These calculated values have been blurred a little, so none is exact

| compound | symmetry | system | functional | remark | thermodynamic charge transition level (+2/+1) from the valence band [eV] |
|---|---|---|---|---|---|
| HfZrO4 | Pc | Ta substituting for Hf paired with La substituting for Hf at nearest-neighbour distance, an ordered alloy | approximate HSE06 | the host may rearrange around La_Hf–Ta_Hf(+2) | 1.07 |